Approximate values from a learned model for materials that may not exist:

ML-r²SCAN run on NbV₂AsO₁₀ (space group P2₁/m, #11) finished: static k value = 24.0